compound	functional	remark	electron barrier [eV]
a-Pr0.8Mg0.2O1.4 on top of GaP	ML-r²SCAN with hybrid band edges	a learned potential made the glass; this method failed a lab check; 4f levels left out	1.20
a-Sc0.8Si0.2N1.07 on top of GaN	ML-r²SCAN with hybrid band edges	a learned potential made the glass; this method failed a lab check	0.59